Formula	Space group	Theory	E_coh with spin-orbit coupling [eV atom⁻¹]
rhombohedral Hf₄CoIn₃	R3	ML-r2SCAN	4.63
La8SiSnPb	Pca21	ML-r2SCAN	4.23
orthorhombic CaPt₂Ge	Cmcm	ML-r2SCAN	4.87
ZrPtAu5	R3	ML-r2SCAN	4.45
orthorhombic K₂SnAs₂	Ibam	ML-r2SCAN+rVV10	2.78
La2Rh3PtSn4	P-4m2	ML-r2SCAN	4.92
monoclinic Zr₂CaSn₂	C2/m	ML-r2SCAN	4.37
tetragonal SbPdPtGe₂	P4/nmm	ML-r2SCAN	4.18